formula & space group & case & theory & remark & result \\
\hline
PdSn4–SiGe(110) interface & - & - & ML-DFT (r2SCAN) & - & interfacial energy per unit area (γ_int) 0.65 J/m^2 \\
Y5InN6 & C2/m, #12 & - & ML-DFT (r2SCAN) & - & electron effective mass 0.35 m₀ \\
amorphous Sr44Si30Zr18Al8 oxynitride with 41% N & - & - & ML-r2SCAN+rVV10 & a learned potential made the glass & density 4.13 g/cm^3 \\
Ta21Zn15FeIr2 & Cm & (010) surface & ML-DFT (r2SCAN) & - & specific surface energy 2.35 J/m^2 \\
Ta2CuPd6Rh3 & Immm, #71 & - & ML-DFT (r2SCAN) & - & bare plasma frequency ωpl 3.34 eV \\
amorphous Pb0.48Ta0.3Si0.12Sn0.1Ox & - & - & ML-DFT (r2SCAN) & a learned potential made the glass & ε(0) 18.5 \\
amorphous Se26Si6Te62S6 & - & - & ML-r2SCAN+D3 & a learned potential made the glass & formation energy 0.02 eV atom⁻¹ \\
V(110) on ReB2(10−10) (rhenium diboride structure) & - & - & ML-r2SCAN+rVV10 & this method failed a lab check & interfacial work of separation 6.00 J/m^2 \\
Fr4Ba2Ca2BiAs3 & P21/m, #11 & - & ML-r2SCAN+rVV10 & - & predicted E_gap 0.98 eV \\
C14H14BrNO3 & P21, #4 & Br_{N} defect & an ML model of the study of a defect (r2SCAN, against HSE06's band edges, with one trapped carrier's self-interaction removed) & further charges may be stable & ΔHf of the defect at EF = E_VBM + Eg/2 in its most favorable growth limit 2.09 eV \\
AcCeGeI2 & P3m1 & - & ML-r2SCAN+rVV10 & - & formation energy from the elements -1.39 eV atom⁻¹ \\
VSe2Br2 (2L) & - & - & ML-r2SCAN+rVV10 & this method failed a lab check & work of adhesion 0.229 J/m^2 \\
amorphous CaTiO3 on InP & - & - & ML-r2SCAN with hybrid band edges, after melting in r2SCAN & this method failed a lab check & conduction band offset (insulator relative to the semiconductor) 2.18 eV \\
Pr2O3 & P-3m1, #164 & V_{O} defect & ML-hybrid DFT (HSE06) & further charges may be stable; 4f levels left out & acceptor ionization energy (0/1-) 4.83 eV \\
Ag2BeGeTe4 & I-4, #82 & neutral V_{Ag} defect, Ag-rich & ML-DFT (r2SCAN) & - & E_f 0.37 eV \\
Sr6Pt2N & P21/c, #14 & - & ML-DFT (r2SCAN) & - & shear modulus 15.0 GPa \\
Sn4As3–ZnO(0001) interface & - & - & ML-r2SCAN with HSE06 band edges & this method failed a lab check & electron barrier height -0.39 eV \\
Ca6Sb2AsP & P21/c & Y on Ca's site & ML-r2SCAN+rVV10 with HSE06 band edges & further charges may be stable & (1+/0) thermodynamic transition level above the valence band edge 1.63 eV \\
amorphous La0.75Ba0.25Ox & - & - & ML-r2SCAN+rVV10 & a learned potential made the glass & density 5.90 g/cm^3 \\
Dy2SiO5 & Pnma, #62 & - & ML-DFT (r2SCAN) & - & effective mass of holes 2.73 m₀ \\
SmAl4C3N & P21/m & (20-1) surface & ML-DFT (r2SCAN) & - & specific surface energy 1.53 J/m^2 \\
amorphous Se0.59Ga0.29Si0.12 & - & - & ML-r2SCAN+D3 & a learned potential made the glass & predicted gap without tail states 2.07 eV \\
Re(0001) on LaGaO3(100) (orthorhombic perovskite structure) & - & - & ML-r2SCAN+rVV10 with HSE06 band edges & - & electron barrier height 1.90 eV \\
Fe2VAl & Fm-3m & neutral Al vacancy, Al-rich & ML-DFT (r2SCAN) & - & E_f 4.20 eV \\